Formula, Space group, Functional, Remark, Result
F-43m InP(110) on Fm-3m MgSe(100), -, ML-r²SCAN+rVV10 with HSE06 band edges, -, valence offset (film less substrate) 0.55 eV
monoclinic silver aluminate, Cc, ML-r2SCAN, -, bulk modulus 103 GPa
non-crystalline 55.7In2O3·36.1SnO2·8.2P2O5, -, ML-r²SCAN+rVV10, a learned potential made the glass, density 6.38 g/cm³
non-crystalline 77La2O3·23SiO2, -, an ML model of a learned potential, -, density 5.70 g/cm³